Learned estimates of DFT results for real and hypothetical materials.

With ML-r2SCAN meta-GGA, we obtain for orthorhombic Sc₈Ru₂Au [Imm2, #44] a shear modulus G of 31.4 GPa.